Approximate values from a learned model for known or invented materials:

With ML-r2SCAN, quasi-harmonic to first order, we obtain for orthorhombic Sc-Ga-Co-Au compound ScGaCo₆Au₃ (space group Cmm2) a mean linear thermal expansion coefficient at 300 K from r2SCAN of 13.7 ppm/K.

With ML-r2SCAN meta-GGA, we obtain for CsRbK2Sb2O5 (space group Cm) an orientation-averaged linear expansion coefficient α(300 K) of 22.3 ppm/K.